Output of a DFT surrogate for possibly hypothetical materials

With ML-r2SCAN+rVV10, we obtain for C2H6ClN5 in P2_12_12_1, No. 19 a mean electron effective mass of 6.0 electron masses.
Calculations on Pb4Hf3TiO12 in Pc with ML-r²SCAN yield a mean electron effective mass of 1.41 electron masses.
Calculations on B1 H15 N11 O3 in P-1, No. 2 with ML-r2SCAN+rVV10 yield a mean electron effective mass of 11.8 electron masses.
Calculations on SrAgGaF6 in P-31c with ML-r²SCAN yield a mean electron effective mass of 0.56 electron masses.
With ML-r²SCAN, we obtain for ordered Ba0.5Ca0.5MgF4 in I-4, No. 82 a mean electron effective mass of 0.56 electron masses.
Calculations on Cs9 O22 Os3 Sr2 Ta2 in C2, No. 5 with ML-HSE06 with spin-orbit coupling where it matters, over all directions yield a mean electron effective mass of 5.2 electron masses.
With ML-r2SCAN+U, we obtain for Ni2 O8 Si2 Ti1 in C2/m, No. 12 a mean electron effective mass of 5.5 electron masses.
Calculations on ordered KVMo0.5W0.5O6 in P31m, No. 157 with ML-r²SCAN yield a mean electron effective mass of 2.9 electron masses.
Calculations on As1 Br8 C2 O5 P1 in P2_1/c, No. 14 with ML-r2SCAN+rVV10 yield a mean electron effective mass of 6.6 electron masses.
Calculations on Ag6 Cl1 F3 Mo2 O7 in P3m1, No. 156 with ML-r²SCAN yield a mean electron effective mass of 0.87 electron masses.
With ML-r2SCAN+U, we obtain for Cr1 F6 Mg1 Tl2 in I4/mmm, No. 139 a mean electron effective mass of 0.57 electron masses.
With ML-HSE06 with spin-orbit coupling where it matters, over all directions, we obtain for In1 N6 Ta3 in Ia-3, No. 206 a mean electron effective mass of 0.35 electron masses.
Calculations on Ga2S3 in P21/c with ML-r2SCAN, without spin-orbit coupling, over all directions yield a mean electron effective mass of 0.72 electron masses.
Calculations on As1 Ga1 O5 Si1 in P1, No. 1 with ML-r2SCAN+rVV10 yield a mean electron effective mass of 1.42 electron masses.
With ML-r2SCAN+U+rVV10, we obtain for Br6 Co1 Cs2 Sn1 in Fm-3m, No. 225 a mean electron effective mass of 3.8 electron masses.
With ML-r²SCAN, we obtain for NdP3O9·3H2O in P-6 a mean electron effective mass of 0.54 electron masses.